{"compound": "two-layer NiS2", "method": "ML-r2SCAN+rVV10", "remark": "this method failed a lab check", "separation work [J m⁻²]": 0.448}
{"compound": "AgCuZnSnSe4", "space_group": "I-4", "system": "Zn on Cu's site, in the growth that favours it most", "method": "ML-r2SCAN+rVV10 with HSE06 band edges", "remark": "further charges may be stable", "midgap formation energy [eV]": 0.23}
{"compound": "junction between β-Ga0.75Al1.25O3 and β-Ga1.75In0.25O3, strained to β-Al0.5Ga1.5O3 (001)", "method": "an ML model of a dielectric-dependent hybrid+SOC", "remark": "this method failed a lab check", "valence band offset Ev(β-Al1.25Ga0.75O3) − Ev(β-In0.25Ga1.75O3) [eV]": -0.24}
{"compound": "Rb3TlCe2S6", "space_group": "No. 12", "method": "ML-r2SCAN+rVV10", "average electron effective mass [m_0]": 37}
{"compound": "BaCu2SiSeS3", "space_group": "No. 1", "method": "ML-hybrid DFT (HSE06)", "optical dielectric constant": 5.29}
{"compound": "Mo3Zr/a-Al2O3 gate stack", "method": "ML-DFT (r2SCAN)", "remark": "a learned potential made the glass", "unrelaxed W_sep [J m⁻²]": 2.72}
{"compound": "BaGeTe3", "space_group": "No. 12", "method": "ML-r2SCAN+rVV10", "effective hole mass [m_0]": 0.54}
{"compound": "CaTiV(PO4)3", "space_group": "No. 161", "method": "ML-r2SCAN+U", "average electron effective mass [m_0]": 19.9}
{"compound": "Sc3GaO6", "space_group": "No. 206", "system": "Pm replacing Ga (Pm_Ga), in the growth limit that most favours this defect", "method": "ML-r2SCAN with HSE06 band edges", "remark": "further charges may be stable", "midgap formation energy [eV]": 1.17}
{"compound": "Mo3Pt/a-HfO2 gate stack", "method": "ML-DFT (r2SCAN)", "remark": "a learned potential made the glass", "unrelaxed W_sep [J m⁻²]": 2.70}
{"compound": "LiInSi", "space_group": "No. 186", "system": "(10-12) surface", "method": "ML-r2SCAN+rVV10", "E_vac − E_VBM [eV]": 3.95}
{"compound": "titanium ditelluride contact to tin diselenide monolayer", "method": "ML-r2SCAN+rVV10 with HSE06 band edges", "remark": "this method failed a lab check", "electron injection barrier [eV]": 0.21}
{"compound": "a-Tm2O3 in contact with In2AsP", "method": "ML-r2SCAN with hybrid band edges", "remark": "a learned potential made the glass; this method failed a lab check; 4f levels left out", "conduction band offset (CBO, Tm2O3 minus In2AsP) [eV]": 2.73}
{"compound": "CsRb3LaSc3O8", "space_group": "No. 63", "method": "ML-DFT (r2SCAN)", "effective hole mass [m_0]": 4.5}
{"compound": "Si5O(AsO4)6", "space_group": "No. 34", "method": "ML-DFT (r2SCAN)", "total (electronic + ionic) dielectric constant": 5.96}
{"compound": "Nb3Pt (100) (Pm-3n)/CaZn2P2 (0001) (P-3m1) Schottky contact", "method": "ML-r2SCAN+rVV10 with HSE06 band edges", "remark": "this method failed a lab check", "electron injection barrier [eV]": 0.75}